formula  space group  functional  ρ0λ product [×10⁻¹⁶ Ω m²]
monoclinic Co2Sr2Ge  C2/c, #15  ML-DFT (r2SCAN)  52.3
Chevrel-type Mo6CdS8  -  ML-DFT (r2SCAN)  36.8
orthorhombic Sn5Pt2Ba  Immm, #71  ML-DFT (r2SCAN)  20.6
tetragonal Pt4Cu9Al3Ta8  I4/mmm, #139  ML-DFT (r2SCAN)  18.5
Ag8Te  I4/mmm  ML-DFT (r2SCAN)  19.2
hexagonal InTlErDySe2  P-62m, #189  ML-DFT (r2SCAN)  51.6
trigonal Ba8La3Al2In4Si3Pd4  P3m1, #156  ML-DFT (r2SCAN)  50.2
LaHf2Co12Ge4B6  Cmmm  ML-DFT (r2SCAN)  26.8
tetragonal PdRu2Si  P4/mmm, #123  ML-DFT (r2SCAN)  7.9
rhombohedral CuNi8Zr3  R3m, #160  ML-DFT (r2SCAN)  19.3
monoclinic Ta5Ga3Ge3Pd  P2/c, #13  ML-DFT (r2SCAN)  30.0
Hf3Mn6Ag3Au  I4/mmm  ML-DFT (r2SCAN)  24.1
tetragonal Ag3Mg2YLa12  P4/mmm, #123  ML-DFT (r2SCAN)  23.6
Hf4PdGa3  P4/mmm  ML-DFT (r2SCAN)  14.7
triclinic Bi6Ni2Co3  P-1, #2  ML-DFT (r2SCAN)  23.3
orthorhombic Co2La3Ge7  Pnma, #62  ML-DFT (r2SCAN)  26.9
orthorhombic IrNi6Co5  Immm, #71  ML-DFT (r2SCAN)  9.3
hexagonal Mg7Si8MoPt8  P6_3/mmc, #194  ML-DFT (r2SCAN)  23.7
monoclinic Ir2V4Sc3O13  C2/m, #12  ML-DFT (r2SCAN)  145
monoclinic Sn7Co2Ca6  C2/m, #12  ML-DFT (r2SCAN)  45.6
rhombohedral SnCu2Au4Ca  R-3m, #166  ML-DFT (r2SCAN)  14.1
orthorhombic Rh3Cu3Al3Ca5  Ima2, #46  ML-DFT (r2SCAN)  20.4
cubic AgPd12Ca4  Im-3m, #229  ML-DFT (r2SCAN)  16.5
tetragonal In5La4Ba  P4/mmm, #123  ML-DFT (r2SCAN)  28.2
SrAg2Mg5  Immm  ML-DFT (r2SCAN)  12.4
tetragonal Cu3AgSb2Pt6  P4/mmm, #123  ML-DFT (r2SCAN)  12.5
cubic RuMnTi2  Fm-3m, #225  ML-DFT (r2SCAN)  9.5
Mg2Rh3V5  C2/c  ML-DFT (r2SCAN)  35.4
hexagonal SnAlZr4N2  P-6m2, #187  ML-DFT (r2SCAN)  15.7
Sc2ZrZn3  P-3m1  ML-DFT (r2SCAN)  19.2
orthorhombic RhNi2Se4  Imma, #74  ML-DFT (r2SCAN)  22.6
monoclinic LaY2As3Pd2Pt  Cm, #8  ML-DFT (r2SCAN)  74